ML-r2SCAN meta-GGA predicts that the ZnTe(10-10) surface (space group P6₃mc, no. 186) (from the bulk band edges) has a valence band maximum below the vacuum level of 5.35 eV.
ML-r²SCAN+rVV10 gives amorphous Ge₃₁Se₃₃Te₃₆ (remark: a learned potential made the glass) a material density of 4.85 g/cm³.
ML-r2SCAN meta-GGA gives crystalline Ti3NbN4 on amorphous HfSiO4 (remark: a learned potential made the glass; this method failed a lab check) a Φ_m,eff of 3.96 eV.
ML-r²SCAN+rVV10 predicts that the ZrMo₇S₁₆(0001) surface (space group R3m, no. 160) has a surface energy γ of 0.16 J m-2.
ML-r2SCAN meta-GGA predicts that Sr₂ErBiO₆ (space group P2₁/c, no. 14) has an isotopically pure average lattice thermal conductivity at room temperature (r2SCAN, BTE) of 3.4 W/(m·K).
ML-HSE06 hybrid DFT gives amorphous Si₀.₈₅Al₀.₁₅OxNy (N/(N+O) = 0.22) (remark: a learned potential made the glass) an estimated gap with tail states of 5.01 eV.
ML-r²SCAN+rVV10 gives bilayer TaRuTe4 (remark: this method failed a lab check) an ideal work of separation of 0.365 J m-2.
ML-r2SCAN meta-GGA gives the Tl₄Cu₂Te₂S(010) surface (space group Pbcn, no. 60) a surface energy γ of 0.16 J m-2.
ML-HSE06 hybrid DFT gives Nd₃CuSiS₇ (space group P6₃, no. 173) (remark: 4f levels left out) an estimated band gap of 2.62 eV.
ML-HSE06 hybrid DFT predicts that amorphous As81Ti19 oxynitride with 23% N (remark: a learned potential made the glass) has an estimated gap with tail states of 2.98 eV.
ML-r²SCAN+rVV10 gives the BiCuS₂(001)/FeSi(100) interface (remark: this method failed a lab check) a work of separation W_sep of 1.66 J m-2.
ML-r²SCAN+rVV10 predicts that the Ca₂Al(20-1) surface (space group C2/m, no. 12) has a surface energy γ of 0.57 J m-2.
an ML model of a dielectric-dependent hybrid + spin-orbit coupling predicts that the β-(In₀.₂₅Ga₀.₇₅)₂O₃/β-AlIn₀.₅Ga₀.₅O₃ heterojunction (substrate: β-Al₀.₅Ga₁.₅O₃(010)) (remark: this method failed a lab check) has a barrier height for electrons going from the first layer to the second layer of 0.54 eV.
ML-r²SCAN with hybrid band edges predicts that a-In₂Ti₂O₇ deposited on GaSb (remark: a learned potential made the glass; this method failed a lab check) has a conduction band discontinuity (insulator relative to the semiconductor) of 0.66 eV.
ML-r²SCAN+rVV10 gives amorphous Ge₃₄Si₁₈Y₄₈ (remark: a learned potential made the glass) an E_form of -0.67 eV/atom.
ML-r²SCAN with hybrid band edges gives a-MgBeS₂ deposited on GaN (remark: a learned potential made the glass; this method failed a lab check) a conduction band discontinuity (insulator relative to the semiconductor) of 1.75 eV.